Throughout this document, values are a machine-learned model's estimates of what the named functional would produce, not calculations or measurements. Some random noise has been added.

If you need the best-site segregation energy for substitutional antimony at the boundary between Si(001) and a film of Ni3Sn4 (relaxed from COD 2106093) (remark: an idealized interface), estimated r2SCAN gives -1.04 eV.
The predicted segregation energy (minimum dopant energy over interface sites minus its energy within the semiconductor) for a single iron interstitial at the interface that Si(111) forms with Nb3Ge (A15) (remark: an idealized interface), using estimated r2SCAN, is about -2.7 eV.
Estimated interfacial segregation energy (energy at the preferred interface site, taking the semiconductor interior as zero) for the Fe_i defect located at the Si(110)/Mg boundary (remark: an idealized interface) (estimated r2SCAN): -1.30 eV.
The estimated r2SCAN dopant segregation energy (positive if the dopant prefers the semiconductor interior to every interface site) for the nickel interstitial located at the Si(001)/a-In0.8Nb0.2O1.7 boundary (remark: an idealized interface; a learned potential made the glass) is -1.13 eV.
Applied to an interstitial nickel atom sitting between the Pd film and the Si(110) surface (remark: an idealized interface), estimated r2SCAN gives the interfacial segregation energy (energy at the preferred interface site, taking the semiconductor interior as zero) as -1.3 eV.
The table lists the estimated r2SCAN energy of segregation (dopant at the optimal interface site minus dopant in the semiconductor) for a single aluminum atom replacing Si at the interface of Si(110) with an overlayer of Yb (remark: an idealized interface) as about -1.27 eV.
The estimated r2SCAN value of the interface segregation energy (referenced to the dopant inside the semiconductor, negative if the best interface site attracts it) for the In_Ge substitutional defect at the plane of contact between Nb3Ge and Ge(110) (remark: an idealized interface) is -1.22 eV.
This section concerns the germanium-on-Si substitution at the junction of TaNi2 (relaxed from COD 1522278) and Si(111) (remark: an idealized interface), whose segregation energy in estimated r2SCAN is about 0.0 eV.
The estimated r2SCAN interface segregation energy (referenced to the dopant inside the semiconductor, negative if the best interface site attracts it) for one antimony atom in place of a host Ge atom where WSi2 meets Ge(001) (remark: an idealized interface) is about -0.9 eV.
Note on an interface between a-Si0.7Ge0.3O2 and Si(001) containing the zinc interstitial (remark: an idealized interface; a learned potential made the glass): bulk-to-interface segregation energy with estimated r2SCAN is about -2.69 eV.
[estimated r2SCAN] The segregation energy (negative when the best interface site is more stable than a site inside the semiconductor) for the Cr_i defect at the Si(110) face beneath a layer of Ta3Au (relaxed from COD 1510309) (remark: an idealized interface) is -3.27 eV.
Modelling an interface between Cd (hcp) and Si(001) containing gallium on the Si sublattice (remark: an idealized interface) with estimated r2SCAN, one finds that the best-site segregation energy (interface minus semiconductor interior) is -0.9 eV.
